At the ML-r2SCAN level, B6 Ge2 O16 Pb3 [#2] shows an effective mass (holes) of 3.6 m_0.

According to ML-r2SCAN, Cr2 F6 Mo1 O6 [#155] has an effective mass (holes) of 17.5 m_0.

At the ML-r2SCAN level, Y3Al3In9GaO24 [I-4m2] shows an effective mass (holes) of 4.7 m_0.

At the ML-r²SCAN+U level, Ca6 Cd1 Mn1 O8 [#123] shows an effective mass (holes) of 1.85 m_0.

According to ML-HSE06 with spin-orbit coupling where it matters, averaged at 300 K, over all directions, Au4 Ba2 Mg1 S9 Sn2 [#1] (carriers: holes) has a direction-averaged hole mass from HSE06 of 0.59 m_0.

According to ML-r²SCAN+U, Cr2 In1 O16 Sc1 W4 [#14] has an effective mass (holes) of 6.2 m_0.

According to ML-r²SCAN+rVV10, F8 O8 Te1 U3 [#14] has an effective mass (holes) of 10.7 m_0.

According to ML-r2SCAN, Al1 Cs2 F6 In1 [#2] has an effective mass (holes) of 2.84 m_0.

According to ML-r²SCAN+U, Ti4In2Ni7Sb2O20 [Amm2] has an effective mass (holes) of 4.4 m_0.

At the ML-r²SCAN+rVV10, without spin-orbit coupling, averaged at 300 K, over all directions level, Be1 O7 Si2 Sr2 [#136] shows an average hole effective mass of 4.0 m_0.

At the ML-r²SCAN+rVV10 level, Cs1 Fr1 Sn1 Te3 [#2] shows an effective mass (holes) of 1.82 m_0.

According to ML-r²SCAN+rVV10, Cl2 In1 Tl1 [#38] has an effective mass (holes) of 0.45 m_0.

At the ML-r2SCAN level, Li1 N2 O6 Rb1 [#113] shows an effective mass (holes) of 18.4 m_0.

At the ML-r²SCAN+rVV10 level, C7H8ISnNO [P-1] shows an effective mass (holes) of 3.7 m_0.

According to ML-r²SCAN+rVV10, Ag1 Nb1 Te4 Tl2 [#70] has an effective mass (holes) of 0.69 m_0.

At the ML-r2SCAN level, As8 Co9 Li6 O32 [#2] shows an effective mass (holes) of 19.3 m_0.

According to ML-r²SCAN+rVV10, C3H8MgN2O6 [#19] has an effective mass (holes) of 9.7 m_0.

According to ML-r2SCAN, Li2 Mg1 O10 P2 W1 [#92] has an effective mass (holes) of 9.4 m_0.

At the ML-r²SCAN+U+rVV10 level, I4 Li2 Mn1 [#121] shows an effective mass (holes) of 2.48 m_0.

At the ML-r2SCAN level, Pu(TeO3)2 [P21/c] shows an effective mass (holes) of 7.3 m_0.

According to ML-r²SCAN+rVV10, Cl2 F2 Sr1 [#129] has an effective mass (holes) of 1.88 m_0.

According to ML-r2SCAN, CaZn11Ti24O60 [Imm2] has an effective mass (holes) of 4.6 m_0.

According to ML-r²SCAN+U+rVV10, NpTl4Mo4WF7 [P-1] has an effective mass (holes) of 3.08 m_0.

According to ML-r²SCAN+rVV10, Nb2 O8 Rb1 Ta1 [#65] has an effective mass (holes) of 2.61 m_0.